# A fitted model's guesses for real and hypothetical materials (not simulated directly)

At the ML-HSE06+D3 level, GaCr3TiSe8 (P41212, no. 92) shows a predicted VBM–CBM gap of 0.90 eV.
According to ML-r2SCAN meta-GGA, Na4Sn3F10 (C2/c, no. 15) has a predicted VBM–CBM gap of 3.84 eV.
According to ML-r²SCAN+rVV10, Ba2ScRh3Au10 (C2/m, no. 12) has an E_f of -0.44 eV per atom.
According to ML-r2SCAN meta-GGA, a neutral Rh vacancy in HoRh3Sb2 (P4/mmm) (Rh-rich) has a ΔEf of 0.31 eV.
At the ML-r2SCAN meta-GGA level, Mo2Nb4Al3 (C2/m, no. 12) shows an unscreened plasma frequency of 3.20 eV.
At the ML-r²SCAN+rVV10 level, NbGe4Ru (P4/m, no. 83) shows a modulus of elasticity in shear of 90 GPa.
At the ML-r2SCAN meta-GGA level, the (110) surface of CaHgCd2 (Cmcm) shows a work function Φ of 3.41 eV.
According to ML-r²SCAN with HSE06 band edges, YB12 on β-Ga2O3(010) (remark: this method failed a lab check) has an n-SBH of 0.24 eV.